Neural-network predictions (not first-principles results).

When Li on Na's site in Na4WSe4S (P4/nmm) is calculated with ML-r²SCAN+rVV10 with HSE06 band edges (remark: further charges may be stable), the (-1/0) thermodynamic transition level above the valence band edge is 1.83 eV.